# Properties predicted by machine learning (not calculations)

Task: estimate the ML-r2SCAN meta-GGA result for Y in dilute solid solution in Sn [I4_1/amd].
Answer: solution energy E_sol (elemental solute reference) -1.2 eV

Q: What does ML-r2SCAN meta-GGA give for LiMgCr4S8 [F-43m]?
A: The G is 26 GPa.

Task: estimate the ML-r2SCAN meta-GGA result for NaPb2ScO6 [C2] (300 K).
Answer: isotopically pure lattice thermal conductivity 4 W m⁻¹ K⁻¹

Q: What does ML-r2SCAN+U+rVV10 give for CsBiCrF6 [C2]?
A: The effective mass of holes is 36 m_e.

Task: estimate the ML-HSE06 hybrid DFT result for Sn-site Sb in wurtz-kesterite Ag2CdSnS4 (remark: further charges may be stable).
Answer: trap level Et − Ev (0/−1) 1.5 eV

Task: estimate the ML-HSE06 hybrid DFT result for Ag2BiO3 [C2/m].
Answer: estimated band-gap energy 0.4 eV

Task: estimate the ML-r2SCAN meta-GGA result for amorphous Si70Y30 oxide (remark: a learned potential made the glass).
Answer: formation energy per atom (ΔEf) -3.2 eV atom⁻¹

Q: What does ML-r2SCAN+rVV10 with HSE06 band edges give for the AlB2-type YSi2(11-20)/Na2Se(111) contact (remark: this method failed a lab check)?
A: The barrier height ΦBn is 0.9 eV.

Q: What does ML-r2SCAN+rVV10 with HSE06 band edges give for the HfTe2/ML GaS junction (remark: this method failed a lab check)?
A: The barrier height ΦBn is 1.3 eV.

Task: estimate the ML-RPBE result for the (131) surface of Nb5B6 [Cmmm].
Answer: oxygen adsorption energy calculated with the RPBE functional -1.5 eV

Q: What does an ML model of a learned potential give for amorphous As-Te-S (32 at.% Te and 15 at.% S, balance As)?
A: The dens. is 4.7 g/cm3.

Q: What does ML-r2SCAN+rVV10 with HSE06 band edges give for the interface between In(101) and LaScO3(010)?
A: The barrier height ΦBn is 2.5 eV.

Q: What does ML-r2SCAN meta-GGA give for YLa6Al [P4/mmm]?
A: The bulk modulus is 30 GPa.

Task: estimate the ML-r2SCAN+rVV10 result for the (010) surface of CeAmBi2TeSe [Cm].
Answer: vacuum work function 3.9 eV

Q: What does ML-RPBE give for the (0001) surface of OsNi2 [R-3m]?
A: The ΔE_OH* (RPBE) is 0.0 eV.

Q: What does ML-r2SCAN with hybrid band edges give for amorphous TiO1.71N0.19 deposited on Ge (remark: a learned potential made the glass; this method failed a lab check)?
A: The conduction band offset (CBO, the insulator minus the semiconductor) is 0.9 eV.

Task: estimate the ML-HSE06 + spin-orbit coupling result for Hg0.3125Mg0.6875S0.3125Se0.6875/In0.6875Ga0.3125As0.5P0.5 (substrate: InP(001)) (remark: this method failed a lab check).
Answer: conduction band lineup (second layer measured from the first layer) -0.1 eV

Q: What does ML-HSE06 hybrid DFT give for Sr2YTaO6 [Fm-3m]?
A: The high-frequency dielectric constant is 3.8.

Task: estimate the ML-r2SCAN meta-GGA result for the (2-11) surface of ordered Hg0.125Zn1.875SiO4 [P1].
Answer: specific surface energy 0.9 J/m^2

Task: estimate the ML-r2SCAN meta-GGA result for amorphous SiO2/HfO2 with an oxide layer of 75% C and 25% Ca (remark: a learned potential made the glass; this method failed a lab check; the HfO2 is largely crystalline).
Answer: Vth change -0.74 V

Task: estimate the ML-r2SCAN meta-GGA result for ordered K0.5Na1.5ZnGe [Fmmm].
Answer: ħω_p 1.3 eV

Task: estimate the ML-r2SCAN meta-GGA result for amorphous SiCaON (33.1 at.% Si, 5 at.% Ca, 43.3 at.% O and 18.6 at.% N) (remark: a learned potential made the glass).
Answer: static relative permittivity 6.5

Q: What does ML-r2SCAN meta-GGA give for SrCaCuGe3 [Fmmm]?
A: The bulk modulus is 61 GPa.

Q: What does ML-r2SCAN+rVV10 give for monolayer PtSe2 on Re(10-10)?
A: The unrelaxed interfacial cleavage energy is 3.5 J/m^2.

Q: What does ML-r2SCAN meta-GGA give for HgGa4Sb4S [R3m]?
A: The high-frequency dielectric constant is 14.

Q: What does ML-r2SCAN+rVV10 give for CoF2(100)/Ba2ZrO4(001) (remark: this method failed a lab check)?
A: The ideal work of separation (W_sep) is 0.6 J/m^2.

Q: What does ML-r2SCAN meta-GGA give for YGeSbO5 [Pbca]?
A: The G is 49 GPa.

Task: estimate the ML-r2SCAN and r2SCAN+rVV10 result for Tl2HgSnO4 [I-42m].
Answer: εs 24

Task: estimate the ML-r2SCAN meta-GGA result for Mg in the Cu matrix (T = 600 K).
Answer: ΔG_seg at grain boundaries -0.5 eV

Q: What does ML-r2SCAN with HSE06 band edges give for a Ni3Si contact on AlGaAs2(001) (remark: this method failed a lab check)?
A: The barrier height ΦBn is 0.9 eV.

Q: What does ML-r2SCAN+rVV10 with HSE06 band edges give for R-3m BaSiF6(10-10) on P4/nmm SrHCl(001)?
A: The valence band lineup (film measured from the substrate) is -4.1 eV.

Q: What does ML-r2SCAN meta-GGA give for Ag and Sm on each other's sites in SmAgUO5 [P-1] (charge: 0)?
A: The energy required to interchange two atoms on nearby lattice sites is 1.4 eV.